Cs₄Rb₂LaGdCl₁₂ (P2₁/c) by ML-r2SCAN+rVV10 => predicted min. direct gap 4.32 eV
MgSiTeO₆ (P312) by ML-r2SCAN => predicted min. direct gap 4.24 eV
RbMoO₂F₃ (Imma) by ML-r2SCAN => predicted min. direct gap 4.00 eV
gadolinium nickel oxide (Gd₂NiO₄) (Cccm) by ML-r2SCAN+U => predicted min. direct gap 2.46 eV
N₁₀H₈CaF₄O₆ (C2/c) by ML-HSE06 => predicted min. direct gap 4.93 eV
Na₉W₃Se₈S₇ (Pm) by ML-HSE06 => predicted min. direct gap 1.32 eV
potassium yttrium tin sulfide (K₂Y₄Sn₂S₁₁) (P4/ncc) by ML-HSE06 => predicted min. direct gap 2.57 eV
RbWO3F (P-6) by ML-r2SCAN => predicted min. direct gap 3.86 eV
EuCrO4 (I41/a) by ML-r2SCANh => predicted min. direct gap 0.67 eV
BaCd₂Te₂O₇ (C2) by ML-r2SCAN => predicted min. direct gap 3.47 eV
titanium protactinium oxide (TiPa₂O₆) (P4₂/m) by ML-r2SCAN+U => predicted min. direct gap 0.50 eV
hafnium tin oxide (Hf₃SnO₈) (P1) by ML-HSE06 => predicted min. direct gap 5.38 eV
Hg₂Mg₂OF₆ (Fd3̄m) by ML-HSE06 => predicted min. direct gap 3.06 eV
Zn₂GaSnSiAs₅ (C222₁) by ML-r2SCAN+rVV10 => predicted min. direct gap 0.84 eV
K₃TeCl₇ (Cm) by ML-r2SCAN+rVV10 => predicted min. direct gap 3.11 eV
sodium calcium rhodium fluoride (NaCaRhF₆) (R3m) by ML-r2SCAN => predicted min. direct gap 2.62 eV
barium calcium cobalt fluoride (BaCaCoF₇) (P2/c) by ML-HSE06 => predicted min. direct gap 4.21 eV
K2TlNbSe4 (I-42m) by ML-HSE06 => predicted min. direct gap 2.46 eV
Ti17Fe2O37 (P42/m) by ML-r2SCAN+U => predicted min. direct gap 2.32 eV
ordered Sr₀.₅Ca₀.₅ZrO₃ (Pnc2) by ML-r2SCAN => predicted min. direct gap 4.47 eV
KCoC4O4 (C2/c) by ML-r2SCAN => predicted min. direct gap 4.05 eV
lithium dysprosium oxide (Li₆Dy₂O₇) (P1̄) by ML-HSE06 (remark: 4f levels left out) => predicted min. direct gap 5.49 eV
Sc₇Sn₈SbO₂₈ (P1) by ML-HSE06 => predicted min. direct gap 3.30 eV
PbCuAsS₃ (P1) by ML-r2SCAN => predicted min. direct gap 1.33 eV